# Approximate values from a learned model

Calculations on a-B₀.₄₃Ti₀.₂₂Ta₀.₁₈Al₀.₁₇Ox with ML-r2SCAN with HSE06's shift (remark: a learned potential made the glass; this method failed a lab check) yield a predicted Tauc-plot optical bandgap of 4.5 eV.
With ML-r2SCAN with HSE06's shift, we obtain for amorphous P58Al26Cr16 oxynitride with 64% N (remark: a learned potential made the glass; this method failed a lab check) a predicted Tauc-plot optical bandgap of 3.7 eV.
With ML-r2SCAN with HSE06's shift, we obtain for a-Si-La-O-N (cation ratio Si:La = 83:17, N/(N+O) = 0.16) (remark: a learned potential made the glass; this method failed a lab check) a predicted Tauc-plot optical bandgap of 5.6 eV.
With ML-r2SCAN with HSE06's shift, we obtain for a-Ti₀.₄₁Hf₀.₃₈Al₀.₂₁Ox (remark: a learned potential made the glass; this method failed a lab check) a predicted Tauc-plot optical bandgap of 4.2 eV.
With ML-r2SCAN with HSE06's shift, we obtain for a-Si₀.₆₇Ti₀.₁₆Al₀.₀₉B₀.₀₈Ox (remark: a learned potential made the glass; this method failed a lab check) a predicted Tauc-plot optical bandgap of 4.8 eV.
With ML-r2SCAN with HSE06's shift, we obtain for amorphous Al79Si14Y7 oxynitride with 25% N (remark: a learned potential made the glass; this method failed a lab check) a predicted Tauc-plot optical bandgap of 5.0 eV.
With ML-r2SCAN with HSE06's shift, we obtain for a-Ge–Se–S (28 at.% Ge, 47 at.% Se and 25 at.% S) (remark: a learned potential made the glass; this method failed a lab check) a predicted Tauc-plot optical bandgap of 1.9 eV.
With ML-r2SCAN with HSE06's shift, we obtain for amorphous Mg90Zr10 oxynitride with 90% N (remark: a learned potential made the glass; this method failed a lab check) a predicted Tauc-plot optical bandgap of 2.6 eV.